Surrogate-model predictions

wurtzite ZnO [P63mc], F on O's site next to interstitial Cr
functional: ML-DFT-HSE06
remark: shallow levels aren't counted
(4+/3+) thermodynamic transition level above the valence band edge: 0.19 eV

wurtzite BeO [P63mc], As on O's site next to C on O's site
functional: ML-estimated DFT-HSE06
remark: shallow levels aren't counted
(0/1-) thermodynamic transition level above the valence band edge: 4.51 eV